ML-r2SCAN predicts that Tc7Cu11Ga15Ti3Tb6 (R-3m, No. 166) has an imaginary part of the interband dielectric function at 0.75 eV of 46.7. ML-r2SCAN gives YMg2Sc4In5Au8 (P3m1) an imaginary part of the interband dielectric function at 0.75 eV of 38.5.